Machine-learning estimates, not calculations

wurtzite ZnO, C occupying one Zn site directly beside the Mg-on-Zn substitution
functional: ML-HSE06
binding energy, neutral complex from neutral partners: 0.24 eV

InGaZnO4 (P2/m), niobium migration by the interstitial mechanism, ordered crystalline, charge +3
functional: ML-predicted r2SCAN
hopping barrier for long-range diffusion: 1.16 eV

bulk 2H-WS2, Se substituting for S and Sr substituting for W on neighbouring sites
functional: surrogate HSE06
remark: shallow levels aren't counted
location of ε(-1/-2) above the valence band edge: 0.78 eV

zinc-blende InP (F-43m), N at a site normally held by P directly beside substitutional Sn on the In site
functional: ML-predicted HSE06
pair binding energy at total charge 0: 0 eV

α-GaN, Mn_Ga-Sb_Ga complex
functional: ML-HSE06
stabilization energy of the pair in Mn_Ga(+1) + Sb_Ga(+2) → Mn_Ga–Sb_Ga(+3): -0.63 eV

A-La2O3, potassium in place of one lanthanum atom paired with a hydrogen interstitial
functional: estimated HSE06
remark: shallow levels aren't counted
CBM-referenced depth of ε(+1/-1): 4.3 eV

α-quartz SiO2, Mg_Si-Nb_Si pair
functional: ML-estimated HSE06
remark: shallow levels aren't counted
0/-1 level relative to the VBM: 2.35 eV

Hf0.5Zr0.5O2 in hafnia's polar orthorhombic form, with Hf and Zr in alternate (001) planes, nearest-neighbor pair of an extra, interstitial zirconium atom and interstitial fluorine
functional: surrogate HSE06
fixed-charge binding energy (q = -3): 0.26 eV